Estimates, from a fitted model

For each compound: ML-estimated elastic constant C33 [GPa]; ML-estimated bulk modulus [gigapascals]; ML-estimated mean atomic volume [Å^3]
Na2Nb3Cr4Ag7O24 109 67 13.51
Ba4MnS2O12 110 66 14.93
Be2SeO4 142 60 11.41
neodymium cobalt copper germanide NdCo8CuGe4 287 160 13.30
Ho3Ir29Si4B10 425 290 13.08
Mg0.97Mn0.03O2H2 48.9 41 8.18
intermetallic ZnFe1.8912Mn0.0788 [P6/mmm] 218 120 12.89
FeC0.9Re0.1O3 139 120 10.05
Mo5GeB2 397 270 12.71
niobium dicarbide 662 290 9.68
MnTe0.97Se0.03 87 38 26.4
Ga2P4O13 160 63 12.05
intermetallic ScPt5 380 220 16.49
Ge3O4 [P63/m] 232 57 13.97
neodymium manganese germanide NdMn2Ge2 151 90 18.28
YbFe5Ga7 219 120 14.72
K3SiF7 54 32 15.00
TbNiGa 122 90 18.17
S0.94O0.06 32.7 9 25.4
S2TlNd 79 44 27.3
CaSb2Au 70 55 25.2
Nd1.83Sr0.17CuO4 260 140 13.19
BaLuGaZn3O7 204 120 13.40
LaAg2B2 167 100 16.42
Lu3Ni29Ge4B10 308 200 10.73
cesium sodium chromium oxide Cs3NaCr2O8 [P-3m1] 51 28 19.16
Si7H18O5 18.2 7.9 12.93
Na2Sr3H6PtO8 99 53 11.56
intermetallic Co0.8Gd0.2 227 120 14.48
K0.8Na0.2LiCrO4 58 31 14.89
CeCuBa5 [P4/mmm] 21.2 12 49.0
scandium silver sulfide ScAgS2 130 69 19.86